Machine-learning estimates, not calculations

According to ML-predicted HSE06, the calcium-chlorine pair (Ca_Ti–Cl_O) in anatase TiO₂ has a pair binding energy (isolated defects minus complex) for Ca_Ti′′ + Cl_O• -> (Ca_Ti–Cl_O)′ of 0.39 eV.

According to ML-estimated HSE06, the gallium-hafnium pair (Ga_N–Hf_Si) in beta-Si₃N₄ (remark: shallow levels aren't counted) has a double acceptor level (1-/2-) above E_v of 4.46 eV.

According to ML-HSE06, the niobium-silicon pair (Nb_Ge–Si_O) in α-quartz GeO₂ has a pair binding energy (isolated defects minus complex) for Nb_Ge• + Si_O• -> (Nb_Ge–Si_O)•• of 0.42 eV.

According to surrogate r²SCAN, germanium hopping between interstitial positions in wurtzite BeO (neutral charge state) has a migration barrier of 1.1 eV.

According to ML-HSE06, the beryllium-lithium pair (Be_Si–Li_Si) in sinoite (Si₂N₂O) (remark: shallow levels aren't counted) has a donor level (1+/0) above E_v of 0.53 eV.

At the estimated HSE06 level, the fluorine-fluorine pair (F_O–Fᵢ) in monoclinic Ga₂O₃ (remark: shallow levels aren't counted) shows a donor level (1+/0) above E_v of 0.51 eV.

At the ML-predicted HSE06 level, the copper-vacancy pair (Cu_Si–V_Si) in 4H-SiC [P6₃mc] shows a pair binding energy (isolated defects minus complex) for neutral defects of 0.84 eV.

At the estimated HSE06 level, interstitial Cr next to interstitial Hf in HfO2 [Pca21] shows a pair binding energy (isolated defects minus complex) for Fermi level at the host's own trapped hole's level of -2.43 eV.

At the ML-HSE06 level, the fluorine-sodium pair (F_O–Naᵢ) in alpha-quartz SiO₂ shows a pair binding energy (isolated defects minus complex) for F_O• + Naᵢ• -> (F_O–Naᵢ)•• of -1.07 eV.

According to estimated r²SCAN, Cl migration by the vacancy mechanism in NiSi2 [Fm-3m] (fluorite-type, on Ni's site, paired with a vacancy of Ni) has a migration barrier of 2.83 eV.

According to ML-estimated HSE06, the beryllium-selenium pair (Be_Si–Se_Si) in zinc blende SiGe (ordered arrangement of the alloy atoms) has a pair binding energy (isolated defects minus complex) for E_F at midgap of 1.06 eV.

At the ML-estimated HSE06 level, Al on Mo's site next to interstitial Ni in 2H-MoS2 [P63/mmc] shows a pair binding energy (isolated defects minus complex) for Al_Mo′′ + Niᵢ• -> (Al_Mo–Niᵢ)′ of 1.42 eV.

According to ML-estimated HSE06, Ca on Zn's site next to S on O's site in wurtzite ZnO [P63mc] (remark: shallow levels aren't counted) has a transition level (2+/0) above E_v of 0.27 eV.

According to estimated HSE06, the barium-phosphorus pair (Ba_In–P_As) in CuAu-I ordered InGaAs₂ [P4̄m2] (ordered arrangement of the alloy atoms) (remark: shallow levels aren't counted) has an acceptor level (0/1-) above E_v of 0.18 eV.

According to ML-estimated HSE06, the chlorine-iodine pair (Cl_O–I_O) in alpha-Al₂O₃ (remark: shallow levels aren't counted) has a transition level (4+/3+) above E_v of 0.12 eV.

According to ML-estimated HSE06, the bromine-rhenium pair (Br_O–Re_In) in c-In₂O₃ has a pair binding energy (isolated defects minus complex) for Br_O• + Re_In• + e⁻ -> (Br_O–Re_In)• of -0.18 eV.

At the estimated r²SCAN level, Zr migration by the interstitial mechanism in ZnSe [F-43m] (zinc-blende, charge +1) shows a migration barrier of 1.41 eV.

At the estimated HSE06 level, the cadmium-oxygen pair (Cd_Ga–Oᵢ) in GaN (remark: shallow levels aren't counted) shows an acceptor level (0/1-) above E_v of 1.19 eV.

According to estimated HSE06, Cu on Zr's site next to interstitial O in HfZrO4 [Pc] (an ordered alloy) (remark: shallow levels aren't counted) has a transition level (4-/5-) below E_c of 2.21 eV.

At the ML-r²SCAN level, platinum hopping between interstitial positions in ZnTe (1+ charge state) shows a migration barrier of 0.44 eV.

According to surrogate HSE06, the lithium-oxygen pair (Li_Zr–Oᵢ) in baddeleyite (ZrO₂) (remark: shallow levels aren't counted) has a donor level (1+/0) above E_v of 1.19 eV.

At the surrogate r²SCAN level, nitrogen hopping between interstitial positions in cuprite Cu₂O (1+ charge state) shows a migration barrier of 1.05 eV.

At the ML-predicted HSE06 level, hafnium hopping between interstitial positions in GaP (4+ charge state) shows a migration barrier of 2.11 eV.

At the ML-HSE06 level, the arsenic-palladium pair (As_C–Pd_C) in cubic diamond (C) shows a pair binding energy (isolated defects minus complex) for neutral defects of 3.83 eV.

According to surrogate HSE06, a vacancy next to vanadium at an interstitial site in Ge has a pair binding energy (isolated defects minus complex) for neutral defects of 2.9 eV.

At the ML-estimated HSE06 level, the bromine-nitrogen pair (Br_O–Nᵢ) in ZrSiO₄ [I4₁/amd] shows a pair binding energy (isolated defects minus complex) for Br_O• + Nᵢ′ -> (Br_O–Nᵢ)× of 0.78 eV.

At the ML-HSE06 level, Cl on As's site next to Ta on Al's site in zinc-blende AlAs [F-43m] shows a pair binding energy (isolated defects minus complex) for Cl_As• + Ta_Al• -> (Cl_As–Ta_Al)•• of 0.71 eV.

At the estimated r²SCAN level, aluminum hopping between interstitial positions in Si (3+ charge state) shows a migration barrier of 1.09 eV.

According to surrogate HSE06, the potassium-lutetium pair (K_La–Lu_La) in A-type La₂O₃ has a pair binding energy (isolated defects minus complex) for E_F at midgap of 0.16 eV.

At the estimated r²SCAN level, magnesium-vacancy-assisted migration of magnesium-site arsenic in MgO (1- charge state) shows a migration barrier of 2.43 eV.

According to ML-estimated HSE06, lithium at the boron position next to vanadium at an interstitial site in hexagonal BN has a pair binding energy (isolated defects minus complex) for E_F at midgap of 3.95 eV.

According to ML-predicted r²SCAN, N migration by the interstitial mechanism in BAs [F-43m] (zinc-blende, charge -3) has a migration barrier of 1.95 eV.